Machine-learning estimates, not calculations

Formula & Method & Remark & Result \\
\hline
Sn(100) on GaN(11−20) (wurtzite structure) & surrogate r2SCAN+rVV10 & this method failed its lab check & ideal work of separation (W$_{sep}$) 1.08 J/m² \\
fcc Au(100)/hexagonal NiSb(10-10) stack & surrogate r2SCAN+rVV10 & - & separation work 1.7 J/m² \\
hexagonal Pt$_{2}$B(0001)/cubic Li$_{2}$Se(111) stack & surrogate r2SCAN+rVV10 & this method failed a lab check: work of separation & separation work 0.92 J/m² \\
cubic HfC(100)/orthorhombic YGe(010) stack & surrogate r2SCAN+rVV10 & - & separation work 1.66 J/m² \\
cubic LaPb$_{3}$(100)/cubic BAs(100) stack & surrogate r2SCAN+rVV10 & this method failed a lab check: work of separation & separation work 1.91 J/m² \\
cubic HfW$_{2}$(110)/tetragonal W$_{2}$B(101) stack & surrogate r2SCAN+rVV10 & - & separation work 6.98 J/m² \\
P6/mmm ZrB2(10-11) on Fm-3m Al(100) & surrogate r2SCAN+rVV10 & - & separation work 2.7 J/m² \\
fcc Co(100)/fcc Pt(100) stack & surrogate r2SCAN+rVV10 & - & separation work 5 J/m² \\
tetragonal NbP(103)/hexagonal YGa$_{2}$(0001) stack & surrogate r2SCAN+rVV10 & - & separation work 2.87 J/m² \\
CuPd(110) on SrMoO4(112) (scheelite structure) & surrogate r2SCAN+rVV10 & this method failed a lab check: a work of adhesion's change between two substrates & ideal work of separation (W$_{sep}$) 0.8 J/m² \\
R-3m B6As(01-12) on Pmc21 AlGaN2(010) [wurtzite (10-10)] & surrogate r2SCAN+rVV10 & - & separation work 2.99 J/m² \\
F-43m ScPdSb(110) on Pnma LaGaO3(100) & surrogate r2SCAN+rVV10 & - & separation work 1.54 J/m² \\
tetragonal ZrAl$_{3}$(001)/rhombohedral RbTmS$_{2}$(10-11) stack & surrogate r2SCAN+rVV10 & this method failed a lab check: work of separation & separation work 0.76 J/m² \\
hexagonal Tm(10-11)/hexagonal YGa$_{2}$(0001) stack & surrogate r2SCAN+rVV10 & - & separation work 2.82 J/m² \\
cubic NbO(110)/γ-Sr$_{2}$GeSe$_{4}$(010) stack & surrogate r2SCAN+rVV10 & this method failed a lab check: work of separation & separation work 1.57 J/m² \\
α-CdP$_{2}$(100)/orthorhombic GeF$_{2}$(100) stack & surrogate r2SCAN+rVV10 & - & separation work 0.45 J/m² \\
fcc Pd(110)/monoclinic SrBi$_{2}$O$_{4}$(100) stack & surrogate r2SCAN+rVV10 & this method failed a lab check: work of separation & separation work 1.02 J/m² \\
orthorhombic Pt$_{2}$Ge$_{3}$(100)/tetragonal Sr$_{2}$Nb$_{5}$O$_{9}$(001) stack & surrogate r2SCAN+rVV10 & - & separation work 1.46 J/m² \\
cubic CoSi$_{2}$(110)/cubic LaPt$_{2}$(110) stack & surrogate r2SCAN+rVV10 & - & separation work 3.19 J/m² \\
bcc Mo(100)/tetragonal TiH$_{2}$(101) stack & surrogate r2SCAN+rVV10 & - & separation work 3.61 J/m² \\
hexagonal Ru(10-11)/SiO$_{2}$(101) (I-42d) stack & surrogate r2SCAN+rVV10 & this method failed a lab check: work of separation & separation work 2.25 J/m² \\
TiSi$_{2}$(001) (Fddd)/monoclinic BaBiO$_{3}$(010) stack & surrogate r2SCAN+rVV10 & this method failed a lab check: work of separation & separation work 2.53 J/m² \\
antifluorite Rh$_{2}$P(110)/hexagonal LiO(11-20) stack & surrogate r2SCAN+rVV10 & this method failed a lab check: work of separation & separation work 2.02 J/m² \\
orthorhombic Cu$_{2}$SnTe$_{3}$(010)/perovskite LaLuO$_{3}$(100) stack & surrogate r2SCAN+rVV10 & this method failed a lab check: work of separation & separation work 0.94 J/m² \\
Hf(0001)/PtSi(210) stack & surrogate r2SCAN+rVV10 & this method has passed no lab check, and failed one on pairs that react & ideal work of separation (W$_{sep}$) 4.13 J/m² \\
tetragonal Ti$_{3}$Ge(110)/cubic CoSi(110) stack & surrogate r2SCAN+rVV10 & - & separation work 3.12 J/m² \\
α-MoGe$_{2}$(100)/tetragonal NbAs(001) stack & surrogate r2SCAN+rVV10 & - & separation work 3.92 J/m² \\
orthorhombic Zr$_{3}$AlN(001)/hexagonal YCu$_{5}$(0001) stack & surrogate r2SCAN+rVV10 & - & separation work 3.05 J/m² \\
hexagonal Ho(0001)/orthorhombic ZrSi(010) stack & surrogate r2SCAN+rVV10 & - & separation work 2.87 J/m² \\
rhombohedral CdCl$_{2}$(0001)/rhombohedral Sb$_{2}$Te$_{3}$(0001) stack & surrogate r2SCAN+rVV10 & - & separation work 0.21 J/m² \\
hcp Er(10-11)/rhombohedral HgIn(10-14) stack & surrogate r2SCAN+rVV10 & - & separation work 2.5 J/m² \\
fcc Cu(100)/antifluorite Na$_{2}$Te(111) stack & surrogate r2SCAN+rVV10 & this method failed a lab check: work of separation & separation work 0.67 J/m² \\